Estimates for ideal, clean interfaces

tetragonal Cr5B3(112)/rhombohedral MoB2(10-14) | ML-estimated r2SCAN+rVV10 | ideal work of separation: 5.55 J m-2
Fm-3m Al(111) on R-3m Pt2Te3(0001) | ML-estimated r2SCAN+rVV10 | ideal work of separation: 0.7 J m-2
cubic TbZn(111)/cubic Pd3Sn(111) | ML-estimated r2SCAN+rVV10 | ideal work of separation: 2.96 J m-2
tetragonal SrTiN2(001)/cubic KTaO3(110) | ML-estimated r2SCAN+rVV10 | ideal work of separation: 0.93 J m-2
cubic YH2(110)/hexagonal Dy(10-10) | ML-estimated r2SCAN+rVV10 | ideal work of separation: 1.85 J m-2
cubic LaCd(100)/cubic LaH2(110) | ML-estimated r2SCAN+rVV10 | ideal work of separation: 1.43 J m-2
Fm-3m Al(100) on Aem2 Bi2TeO5(100) | ML-estimated r2SCAN+rVV10 (remark: this method failed a lab check: work of separation) | ideal work of separation: 0.83 J m-2
monoclinic Co2Al9(101)/cubic Li(111) | ML-estimated r2SCAN+rVV10 | ideal work of separation: 2.01 J m-2
trigonal HfTe2(0001)/hexagonal Hf(10-10) | ML-estimated r2SCAN+rVV10 | ideal work of separation: 1.56 J m-2
cubic PaAs(100)/orthorhombic BaZnF4(010) | ML-estimated r2SCAN+rVV10 (remark: this method failed a lab check: work of separation) | ideal work of separation: 0.74 J m-2
hexagonal MoC(10-11)/cubic TbZn(111) | ML-estimated r2SCAN+rVV10 | ideal work of separation: 3.33 J m-2
Au(001) on NiSi2(110) (fluorite structure) | ML-estimated r2SCAN+rVV10 (remark: this method has passed no lab check, and failed one on pairs that react) | ideal work of separation: 2.46 J m-2
hexagonal WN(10-12)/cubic BaO(100) | ML-estimated r2SCAN+rVV10 (remark: this method failed a lab check: work of separation) | ideal work of separation: 1.69 J m-2
YB6(111)–Ti(0001) interface | ML-estimated r2SCAN+rVV10 (remark: this method has passed no lab check, and failed one on pairs that react) | ideal work of separation: 3.88 J m-2
C-terminated W2C(110)–Ca(111) interface | ML-estimated r2SCAN+rVV10 (remark: this method has passed no lab check, and failed one on pairs that react) | ideal work of separation: 2.73 J m-2
cubic ErSb(100)/rhombohedral Ni3Se2(11-20) | ML-estimated r2SCAN+rVV10 | ideal work of separation: 2 J m-2
rhombohedral Y2C(0001)/trigonal Ta2C(10-10) | ML-estimated r2SCAN+rVV10 | ideal work of separation: 3.99 J m-2
hexagonal Hf3Al3C5(0001)/tetragonal Ba2TiSi2O8(100) | ML-estimated r2SCAN+rVV10 (remark: this method failed a lab check: work of separation) | ideal work of separation: 1.43 J m-2
Fm-3m Cu(100) on Fm-3m Rh(110) | ML-estimated r2SCAN+rVV10 | ideal work of separation: 3.71 J m-2
cubic K(110)/cubic HfO2(111) | ML-estimated r2SCAN+rVV10 (remark: this method failed a lab check: work of separation) | ideal work of separation: 0.65 J m-2
P-6m2 MoP(0001) on Fm-3m Fe3Si(110) | ML-estimated r2SCAN+rVV10 | ideal work of separation: 5.08 J m-2
cubic Li2Te(111)/cubic AlP(100) | ML-estimated r2SCAN+rVV10 | ideal work of separation: 0.82 J m-2
orthorhombic Ga(001)/tetragonal CrO2(100) | ML-estimated r2SCAN+rVV10 | ideal work of separation: 1.35 J m-2
cubic BaMoO3(100)/cubic CdO(100) | ML-estimated r2SCAN+rVV10 (remark: this method failed a lab check: work of separation) | ideal work of separation: 1.77 J m-2